compound & symmetry & functional & vibrational free energy (50 K) [meV/atom] \\
\hline
Li3Tl5Br8 & R-3m & ML-r²SCAN+rVV10 & 14.4 \\
orthorhombic WO$_{5}$As & P2$_{1}$2$_{1}$2$_{1}$, No. 19 & ML-r²SCAN+U & 76.4 \\
rhombohedral HoRbO$_{2}$ & R-3m, No. 166 & ML-r²SCAN & 44.2 \\
hexagonal Pd$_{2}$Ni$_{2}$HfSr$_{2}$Se$_{8}$ & P-6m2, No. 187 & ML-r²SCAN & 25.1 \\
rhombohedral VSiGe$_{3}$S$_{4}$ & R3, No. 146 & ML-r²SCAN & 41.2 \\
rhombohedral Au$_{2}$C$_{3}$N$_{6}$ & R-3c, No. 167 & ML-r²SCAN & 108.2 \\
monoclinic Al$_{3}$Sc$_{2}$YSe$_{6}$ & C2/m, No. 12 & ML-r²SCAN+rVV10 & 28.8 \\
orthorhombic RuZrO$_{4}$ & P2$_{1}$2$_{1}$2, No. 18 & ML-r²SCAN & 68.8 \\
rhombohedral InScLa$_{2}$S$_{6}$ & R3, No. 146 & ML-r²SCAN & 32.9 \\
tetragonal SbNb$_{12}$ & I4/mmm, No. 139 & ML-r²SCAN & 28.7 \\
tetragonal Lu$_{2}$Sr$_{3}$O$_{6}$ & I4/mmm, No. 139 & ML-r²SCAN & 47.0 \\
Cs2ZnH4 & I4/mmm & ML-r²SCAN & 94.3 \\